# Approximate values from a learned model for real and hypothetical materials

| formula | symmetry | theory | ΔH_f [eV/atom] |
|---|---|---|---|
| Mn12Co3As | Cmmm, no. 65 | ML-r²SCAN | -0.09 |
| Ga2TiSn3Ta2O16 | P2/c, no. 13 | ML-r²SCAN | -2.45 |
| RhTa3O9 | C2/c, no. 15 | ML-r2SCAN+rVV10 | -2.62 |
| Ba4Sb2S | Pnma, no. 62 | ML-r2SCAN+rVV10 | -1.60 |
| YScAs | P4/nmm | ML-r2SCAN+rVV10 | -1.21 |
| MgNbPt6 | P4/mmm, no. 123 | ML-r²SCAN | -0.73 |
| Ca2Sc2O5 | Imma | ML-r2SCAN+rVV10 | -3.59 |
| LaBePS | P4/nmm | ML-r²SCAN | -1.46 |